Machine-learning estimates, not calculations

Formula & Method & Remark & Work of separation [J/m2] \\
\hline
I4/mcm Pt3Ge(101) on P63/mmc La(0001) & ML-r2SCAN+rVV10 & - & 3.8 \\
ZnGa$_{2}$O$_{4}$(110) covered by V$_{8}$N(100) & ML-r2SCAN+rVV10 & this method failed a lab check: work of separation & 3.4 \\
film of NiAl(110) on rock salt-structured NaCl(110) & ML-r2SCAN+rVV10 & this method failed a lab check: a work of adhesion's change between two substrates & 0.4 \\
film of Ni(001) on orthorhombic perovskite-structured CaZrO$_{3}$(001) & ML-r2SCAN+rVV10 & this method failed a lab check: a work of adhesion's change between two substrates & 1.7 \\
Cu$_{3}$Al(021) covered by TiC(100) & ML-r2SCAN+rVV10 & - & 1.9 \\
VFeSb(110) covered by K$_{2}$SnCl$_{6}$(110) & ML-r2SCAN+rVV10 & - & 1.6 \\
RuAl(110) covered by Ti$_{2}$GaC(0001) & ML-r2SCAN+rVV10 & - & 5.2 \\
Rb$_{2}$Se$_{3}$(110) covered by ThSe$_{2}$(001) & ML-r2SCAN+rVV10 & - & 0.8 \\